README: all listed values are machine-learned estimates of what the stated method would give and should not be cited as calculations or measurements. Some random noise has been added.

Entry for an extra H atom between lattice sites held at the dopant-decorated vacancy Be4V in germanium: estimated HSE06 trap binding energy (last interstitial only, all species neutral, positive if trapped) = about 2.2 eV.
For Sb substituting for Si with O at an interstitial site as its nearest neighbour in SiGe (F-43m), the association energy (energy released on pairing, with all species neutral) expected from estimated HSE06 is 0.5 eV.
Here the pair binding strength (energy by which the neutral pair lies below its separate neutral constituents) for a substitutional Se atom immediately neighbouring B on a host lattice site in Ge (Fd-3m) is given by estimated HSE06 as 1.06 eV.
The entry for the first-neighbour pair formed by the C interstitial and As occupying one Si site in SiGe, ordered as zinc blende (the real alloy is random) records the estimated HSE06 pair binding strength (energy by which the neutral pair lies below its separate neutral constituents) as about 0.94 eV.
This section concerns one Pt atom in an interstitial position attached to the vacancy-dopant cluster N2V in germanium, whose attachment energy (one extra neutral interstitial joining a neutral cluster, positive if bound) in estimated HSE06 is 3.24 eV.
The estimated HSE06 overall cluster binding energy (all species neutral, positive when more stable than the fully separated parts) for a vacancy whose nearest neighbours include two S and one In in Ge is 5.3 eV.
Modelling the Cu_i defect held at a complex of one vacancy and two N on adjoining lattice sites in Ge (Fd-3m) with estimated HSE06, one finds that the trap binding energy (last interstitial only, all species neutral, positive if trapped) is about 2.9 eV.
For the 1NN complex of interstitial W with the Na_Ge substitutional defect in SiGe, the binding energy (separated minus paired, all defects neutral) at the estimated HSE06 level of theory is 2.7 eV.
Here the defect binding energy (pair and separate parts all uncharged, positive means bound) for substitutional Ba on the Si site immediately neighbouring Sr substituting for Si in Si (Fd-3m) is given by estimated HSE06 as 2.2 eV.
For the In-on-Si substitution in the first coordination shell of Re substituting for Si in Si (Fd-3m), estimated HSE06 gives the binding energy (separated minus paired, all defects neutral) as about -0.16 eV.
The short answer is that the estimated HSE06 neutral-state binding energy for substitutional In in the first coordination shell of the Cr interstitial in silicon is 1.4 eV.
Q: What is the estimated HSE06 binding energy (drop in energy from two distant neutral defects to one neutral pair) for the centre in silicon resulting from the capture of an interstitial Zr atom by a vacant lattice site? A: 3.32 eV.
[estimated HSE06] The binding energy (drop in energy from two distant neutral defects to one neutral pair) for interstitial C as a nearest neighbour of one W atom in an interstitial position in SiGe is 1.5 eV.
Q: What is the estimated HSE06 neutral-pair binding energy for a pair of adjacent defects in germanium comprising one Cl atom in place of a host Ge atom and Cr on the Ge sublattice? A: 1.76 eV.
Estimated HSE06 predicts the pair binding strength (energy by which the neutral pair lies below its separate neutral constituents) for the Li_Si substitutional defect as a nearest neighbour of the Fe_i defect in Si (Fd-3m) to be about 2.6 eV.
The short answer is that the estimated HSE06 neutral-pair binding energy for the 1NN complex of one Mg atom in place of a host Ge atom with La occupying one Ge site in germanium is 2.0 eV.
